Learned estimates of DFT results for real and hypothetical materials (not simulated directly):

Calculations on BL CuC₃NH₄I with ML-r²SCAN+rVV10 (remark: this method failed a lab check) yield a work of separation of 0.22 J/m2. With ML-r²SCAN+rVV10, we obtain for BL AgBiP₂Se₆ (remark: this method failed a lab check) a work of separation of 0.26 J/m2. Calculations on bilayer Bi2S3 with ML-r²SCAN+rVV10 (remark: this method failed a lab check) yield a work of separation of 0.27 J/m2. With ML-r²SCAN+rVV10, we obtain for bilayer HfZrS4 (remark: this method failed a lab check) a work of separation of 0.27 J/m2. With ML-r²SCAN+rVV10, we obtain for BL ZrTe₂ (remark: this method failed a lab check) a work of separation of 0.32 J/m2. Calculations on BL Bi₃Te₄ with ML-r²SCAN+rVV10 (remark: this method failed a lab check) yield a work of separation of 0.33 J/m2. With ML-r²SCAN+rVV10, we obtain for BL ThTe₃ (remark: this method failed a lab check) a work of separation of 0.29 J/m2. With ML-r²SCAN+rVV10, we obtain for BL AgAlAs₂S₆ (remark: this method failed a lab check) a work of separation of 0.27 J/m2. With ML-r²SCAN+rVV10, we obtain for bilayer NbFeTe3 (remark: this method failed a lab check) a work of separation of 0.34 J/m2. With ML-r²SCAN+rVV10, we obtain for BL LuOBr (remark: this method failed a lab check) a work of separation of 0.27 J/m2. Calculations on BL Ni(OH)₂ with ML-r²SCAN+rVV10 (remark: this method failed a lab check) yield a work of separation of 0.64 J/m2. With ML-r²SCAN+rVV10, we obtain for BL InOCl (remark: this method failed a lab check) a work of separation of 0.21 J/m2. Calculations on bilayer ScOBr with ML-r²SCAN+rVV10 (remark: this method failed a lab check) yield a work of separation of 0.21 J/m2. Calculations on BL LiC₂H₃O₃ with ML-r²SCAN+rVV10 (remark: this method failed a lab check) yield a work of separation of 0.36 J/m2. With ML-r²SCAN+rVV10, we obtain for BL CrOI (remark: this method failed a lab check) a work of separation of 0.27 J/m2. With ML-r²SCAN+rVV10, we obtain for bilayer Al4Te3Se3 (remark: this method failed a lab check) a work of separation of 0.25 J/m2. Calculations on BL CoAlTe₄ with ML-r²SCAN+rVV10 (remark: this method failed a lab check) yield a work of separation of 0.40 J/m2. With ML-r²SCAN+rVV10, we obtain for BL NbMoS₄ (remark: this method failed a lab check) a work of separation of 0.38 J/m2. With ML-r²SCAN+rVV10, we obtain for BL Bi₄Te₃Se₃ (remark: this method failed a lab check) a work of separation of 0.29 J/m2. With ML-r²SCAN+rVV10, we obtain for BL SrBr₂ (remark: this method failed a lab check) a work of separation of 0.22 J/m2. Calculations on BL OsSe₂ with ML-r²SCAN+rVV10 (remark: this method failed a lab check) yield a work of separation of 0.44 J/m2. With ML-r²SCAN+rVV10, we obtain for BL Nb₂FeSe₆ (remark: this method failed a lab check) a work of separation of 0.35 J/m2. Calculations on BL InSe with ML-r²SCAN+rVV10 (remark: this method failed a lab check) yield a work of separation of 0.24 J/m2. With ML-r²SCAN+rVV10, we obtain for BL CoSe (remark: this method failed a lab check) a work of separation of 0.38 J/m2.